## CrPd₃Au₄ in I4/mcm
ML-r2SCAN results
compression modulus: 160 GPa

## HfBaTaOx glass (Hf:Ba:Ta = 62:33:5)
ML-r2SCAN results
remark: a learned potential made the glass
low-frequency dielectric constant: 16.1

## Mg₂P₂Se₇ in Ibam
ML-r²SCAN+rVV10 results
effective hole mass: 1.38 m_e

## Zr–Pd–N glass (61 at.% Zr, 8 at.% Pd and 31 at.% N)
ML-r2SCAN results
remark: a learned potential made the glass
formation energy relative to the pure elements: -1.09 eV/atom

## Y₁₅Zr₅Pa₃Se₁₃(101̄0) surface in P6₃/mcm
ML-r2SCAN results
electron work function: 3.29 eV

## Mg₂Ta₃InF₉ in R3m
ML-r2SCAN results
compression modulus: 53 GPa

## FeB4 on Si(001)
ML-r²SCAN with HSE06 band edges results
remark: this method failed a lab check
Ec − EF at the interface: 0.48 eV

## C₁₆H₁₉CrS₂ in P1̄
ML-r²SCAN+rVV10 results
estimated energy band gap: 1.80 eV